PdTe2 on H-terminated diamond(001) by ML-r²SCAN with HSE06 band edges (remark: this method failed a lab check) -> electron barrier height 4.91 eV
YSb on top of Ge(111) by ML-r²SCAN with HSE06 band edges (remark: this method failed a lab check) -> electron barrier height 0.39 eV
YH2 on Ge(110) by ML-r²SCAN with HSE06 band edges (remark: this method failed a lab check) -> electron barrier height 0.51 eV
Ag<sub>3</sub>In on top of CdTe(001) by ML-r²SCAN with HSE06 band edges (remark: this method failed a lab check) -> electron barrier height 0.33 eV